# Properties predicted by machine learning for real and hypothetical materials (not first-principles results)

interface of AlAs with Al0.9375Ga0.0625P, strained to Ge (110) / ML-HSE06+SOC / predicted band gap of AlAs 1.95 eV
interface of Ge with In0.625Ga0.375As0.125P0.875, strained to Si (110) / ML-HSE06+SOC / predicted band gap of Ge 0.352 eV
Hg0.5Mg0.5Se/AlAs0.25Sb0.75 on InAs(001) / ML-HSE06+SOC / predicted band gap of Hg0.5Mg0.5Se 1.30 eV
interface of Si0.1875Ge0.8125 with Si0.875Ge0.125, strained to Si0.75Ge0.25 (001) / ML-HSE06+SOC / predicted band gap of Si0.1875Ge0.8125 0.69 eV